# Values estimated by a neural network for materials that may not exist (not calculations)

CoGaNi (Pnma, #62), (001) surface plane
functional: ML-r2SCAN
γ_surf: 1.8 J/m2

Co₆La₇ (P4/mmm, #123)
functional: ML-r2SCAN
formation energy from the elements: 0.1 eV atom⁻¹

MgGaTe2AuSe (P-1)
functional: ML-r2SCAN+rVV10
effective hole mass: 0.6 m_e

Li6Ge8TeN2O15 (R3m), (11-20) surface, from the bulk band edges
functional: ML-HSE06
ionization energy: 6.2 eV

Cu3Sn3W2 (P1)
functional: ML-r2SCAN
formation energy from the elements: 0.2 eV atom⁻¹

Ca (001)/ilmenite-type MgTiO₃ (0001) interface
functional: ML-r2SCAN+rVV10 with HSE06 band edges
n-type barrier height: 0.4 eV

ZrPd₃/BeTe (001) interface
functional: ML-r2SCAN with HSE06 band edges
remark: this method failed a lab check
n-type barrier height: 1.8 eV

2L-Ta₂CS₂
functional: ML-r2SCAN+rVV10
remark: this method failed a lab check
separation energy per unit area: 0.38 J/m2